Task: estimate the ML-r2SCAN result for V3BaNS4 (Cm).
Answer: maximum local magnetic moment 1.47 μ_B